Estimates for ideal, clean interfaces

the Cr3Si (100)/LaPd3 (110) interface was studied in surrogate r2SCAN+rVV10, where its work of separation equals 3.51 J m⁻².

Within surrogate r2SCAN+rVV10, Fd-3m LaMg2(110) on Pnma Pt2Ge3(100) is found to have a work of separation of 3.01 J m⁻².

the SrNb4O6 (001)/Mo3Ga (110) interface was studied in surrogate r2SCAN+rVV10, where its work of separation equals 2.29 J m⁻².

the BaZnO2 (01-12)/cubic CuI (100) interface was studied in surrogate r2SCAN+rVV10, where its work of separation equals 0.87 J m⁻².

Within surrogate r2SCAN+rVV10, the SiSe2 (100)/Ga2AsP (100) [zincblende (110)] interface is found to have a work of separation of 0.19 J m⁻².

Within surrogate r2SCAN+rVV10, the BaS3 (001)/ferroelectric orthorhombic HfO2 (100) interface is found to have a work of separation of 0.72 J m⁻².

I-4 Ni3P(101) on C2/m TaAs2(10-1) was studied in surrogate r2SCAN+rVV10, where its work of separation equals 2.32 J m⁻².

Within surrogate r2SCAN+rVV10, the MoSi2 (101)/TaN (10-10) [P-6m2] interface is found to have a work of separation of 2.22 J m⁻².

the CuGaSe2 (101)/BeS (110) interface was studied in surrogate r2SCAN+rVV10, where its work of separation equals 0.2 J m⁻².

Within surrogate r2SCAN+rVV10, P213 PtAl(110) on P4mm PbTiO3(100) (remark: this method failed a lab check: work of separation) is found to have a work of separation of 1.86 J m⁻².

the NiSi (001)/Sr4P2O (001) interface was studied in surrogate r2SCAN+rVV10 (remark: this method failed a lab check: work of separation), where its work of separation equals 1.46 J m⁻².

the AlInP2 (100) [zincblende (110)]/Sr2ZnN2 (001) interface was studied in surrogate r2SCAN+rVV10, where its work of separation equals 1 J m⁻².